# Values estimated by a neural network for possibly hypothetical materials (not calculations)

crystal & symmetry & method & G [GPa] \\
\hline
NiNpRbSe3 & No. 11 & ML-r²SCAN+rVV10 & 17.6 \\
BaCrO10TaY2 & No. 6 & ML-r²SCAN+U & 37.9 \\
LiScSe2 & P3m1 & ML-DFT-r2SCAN & 22.3 \\
NiP7Sn3Sr5 & No. 186 & ML-DFT-r2SCAN & 31.7 \\
AlInCu2Sn3O9 & Fdd2 & ML-DFT-r2SCAN & 47.6 \\
CIn2OZr4 & No. 164 & ML-DFT-r2SCAN & 77 \\
AgLa4SeTe2 & No. 10 & ML-r²SCAN+rVV10 & 24.4 \\
BaO5Ru2 & No. 187 & ML-DFT-r2SCAN & 50 \\
AlGe3Y2 & No. 62 & ML-DFT-r2SCAN & 43.0 \\
Ag6Ba3O10Si & No. 129 & ML-DFT-PBEsol & 31.7 \\
Al4Ba2IrPt & No. 8 & ML-DFT-r2SCAN & 32.5 \\
K2Nb3O11Sb & No. 1 & ML-DFT-r2SCAN & 70 \\
C3GeHf3NZr9 & No. 12 & ML-DFT-r2SCAN & 73 \\
Y3Mg3RhCu2 & P-62m & ML-DFT-r2SCAN & 20.4 \\
AlBi2Ir3Zr3 & No. 189 & ML-DFT-r2SCAN & 56 \\
In3KO32Pd8Rh8 & No. 156 & ML-DFT-r2SCAN & 61 \\